A machine-learned model estimated all of the following values to approximate the stated functional; they are not calculations or measurements. Some random noise has been added.

For Cu on Cd's site next to interstitial Zn in zinc-blende CdTe (F-43m), the pairing energy (neutral defects, energy released on pairing) expected from surrogate HSE06 is 1.3 eV.
With surrogate r²SCAN+rVV10, the interfacial work of separation (both surfaces relaxed, impurity retained by the one that binds it more strongly) for a film of Ag (111) on C-terminated WC (0001) (tungsten carbide structure) with carbon at a coverage of 0.57 ML at the interface (remark: this method has passed no lab check, and failed one on pairs that react) is 0.8 J/m2.
The short answer is that the surrogate HSE06 pair binding strength (energy by which the neutral pair lies below its separate neutral constituents) for the first-neighbour pair formed by the copper adatom and an adsorbed carbon atom in monolayer MoS2 is 2.2 eV.
[surrogate r²SCAN+rVV10] The work of separation for Rh (111) deposited over nitrogen at a coverage of 2/3 ML on LaScO3 (001) (orthorhombic perovskite structure) (remark: this method failed a lab check: a work of adhesion's change between two substrates) is 0.8 J/m2.
We consider Bi (0001) deposited over hydrogen at 2.29 monolayer coverage on Mo2N (100) (anti-anatase structure) (remark: this method has passed no lab check, and failed one on pairs that react), for which the surrogate r²SCAN+rVV10 work of separation (relaxed separated slabs minus the joined interface, per unit area, with the impurity on its preferred side) is 0.4 J/m2.
The short answer is that the surrogate HSE06 binding energy (positive if they attract) (between neutral defects) for a S–B defect pair (S$_\text{Si}$–B$_\text{i}$) in diamond cubic silicon (Fd$\bar{3}$m) is about 2.7 eV.
In the surrogate r2SCAN description of YPt3 on Ge (100) with a single magnesium atom replacing Ge at the interface (remark: an idealized interface), the dopant segregation energy is -0.7 eV.
We consider Rh (001) bonded to Al2O3 (0001) (corundum structure) with 1.2e15 hydrogen atoms per square centimetre in between (remark: not checked against measurements), for which the surrogate r2SCAN relaxed separation energy per unit area is 0.80 J/m2.
Surrogate r2SCAN | an interstitial iron atom at an interface site in the ScGe/Si (100) stack (remark: an idealized interface) | best-site segregation energy | -1.80 eV
The entry for an interstitial palladium atom located at the SiGe (110)/Gd boundary (remark: an idealized interface) records the surrogate r2SCAN dopant segregation energy (positive if the dopant prefers the semiconductor interior to every interface site) as -3.22 eV.
The surrogate HSE06 capture energy (drop in energy on adding one neutral interstitial to the neutral cluster) for the cobalt interstitial held at a single In4V defect in Si-I is 1.84 eV.
System: a vacancy of Cu next to Fe on Cu's site in Cu2O (Pn-3m); functional: surrogate HSE06; binding energy (positive if they attract) (between neutral defects): 1.8 eV.
Using surrogate r2SCAN, we find that the solute segregation energy (energy with the dopant at its preferred interface site less that with it in the semiconductor) for the ZrSi2/Ge (110) interface with substitutional magnesium on the Ge site (remark: an idealized interface) is -1.5 eV.
At the surrogate HSE06 level, the binding energy (positive if they attract) (between neutral defects) for the Sn_Sc–Te_O pair in cubic scandium(III) oxide is about 0.0 eV.
Using surrogate r2SCAN, we find that the interfacial segregation energy for the Ti3Rh5/SiGe (110) interface with the zinc interstitial (remark: an idealized interface) is about -2.68 eV.
The table lists the surrogate r²SCAN+rVV10 interfacial work of separation for WSi-terminated W5Si3 (110) (W5Si3 structure) covered first with 12.7 fluorine atoms per square nanometre and then with Al3Sc (111) (remark: this method has passed no lab check, and failed one on pairs that react) as 1.0 J/m2.
Question: For an interface holding carbon at an areal density of 11.4 nm^-2 between Pd (111) and VB (111) (CrB structure) (remark: this method has passed no lab check, and failed one on pairs that react), what is the work of separation after relaxation in surrogate r²SCAN+rVV10? Answer: about 2.7 J/m2.
Evaluating the segregation energy (negative when the best interface site is more stable than a site inside the semiconductor) for niobium at an interstitial site at the NbCr2/Si (111) interface (remark: an idealized interface) with surrogate r2SCAN gives -2.5 eV.
